All results below come from a machine-learned surrogate that estimates what the named method would give; none is a calculation or measurement. Some random noise has been added.

Q: What is the ML-predicted r2SCAN best-site segregation energy (interface minus semiconductor interior) for a single Co interstitial at an interface site in the TaIr3/Si(110) stack (remark: an idealized interface)? A: -1.7 eV.
The value we adopt for the ML-predicted HSE06 pair binding strength (energy by which the neutral pair lies below its separate neutral constituents) of the Ni_Ti substitutional defect next to Na at an interstitial site in SrTiO3 is 3.2 eV.
If ML-predicted r2SCAN is used for the Mo(110)/YF3(010) (β-YF3 structure) junction incorporating 1.1e15 Al atoms per square centimetre (remark: not checked against measurements), the resulting relaxed separation energy per unit area is 0.3 J/m².
According to ML-predicted HSE06, the binding energy (neutral pair relative to its separate neutral parts, positive if bound) for the Nb_Ge substitutional defect in the first coordination shell of a single Ge vacancy in SiGe equals about 2.6 eV.
The predicted interfacial dopant segregation energy for Te on the Si sublattice placed at the Y3Si5 (AlB2 type with ordered vacancies)-on-SiGe(110) interface (remark: an idealized interface), using ML-predicted r2SCAN, is -3.4 eV.
The table lists the ML-predicted r2SCAN+rVV10 relaxed work of separation (cost per unit area of detaching the film, with the impurity on the more favourable face) for Cu(111) on Cu2O(111) (cuprite structure) with S at a dose of 1.2e15 cm^-2 where the two meet (remark: this method failed a lab check: a work of adhesion's change between two substrates) as 1.0 J/m².
For a layer of Ca(001) on a substrate of ScB2(10-11) (aluminium diboride structure) with B at an areal density of 2.4 nm^-2 sandwiched between them (remark: this method has passed no lab check, and failed one on pairs that react), the relaxed separation energy per unit area expected from ML-predicted r2SCAN+rVV10 is 1.6 J/m².
In the ML-predicted r2SCAN description of an interstitial Al atom at the interface of amorphous Ho2Si2O7 on Si(001) (remark: an idealized interface; a learned potential made the glass), the solute segregation energy (energy with the dopant at its preferred interface site less that with it in the semiconductor) is -5.9 eV.
Within the ML-predicted HSE06 approximation, the attachment energy (one extra neutral interstitial joining a neutral cluster, positive if bound) for the defect in germanium made by adding the Pd interstitial to a single Mg4V defect takes the value 2.3 eV.
Modelling substitutional Cl on the O site paired with the V_Zr defect at nearest-neighbour distance in ZrO2 (P21/c) with ML-predicted HSE06, one finds that the binding energy (energy released when two neutral defects form a neutral pair) is 6.1 eV.
What does ML-predicted r2SCAN give for the segregation energy (minimum dopant energy over interface sites minus its energy within the semiconductor) of interstitial Cr in the interfacial region of NbC/Si(001) (remark: an idealized interface)? about -3.0 eV.
We report the ML-predicted r2SCAN segregation energy (best interface site versus semiconductor bulk, negative values favour pile-up) for the Se_Ge substitutional defect at the boundary between Ge(110) and a film of Os (remark: an idealized interface) as -2.01 eV.
In ML-predicted HSE06, the defect-pair binding energy associated with zinc-blende ZnS with the Mg_Zn substitutional defect sitting right next to substitutional Te on the S site (remark: all defects neutral) is 0.6 eV.
The pair binding energy (energy of the isolated neutral defects minus that of the neutral pair) obtained with ML-predicted HSE06 for TiO2 (I41/amd) containing Mg occupying one Ti site and interstitial O as nearest neighbours is about 0.2 eV.
For a system consisting of interstitial Zr and substitutional Ga on the Si site in adjacent positions in the SiGe (F-43m) lattice, the ML-predicted HSE06 binding energy (energy released when two neutral defects form a neutral pair) is about 1.9 eV.
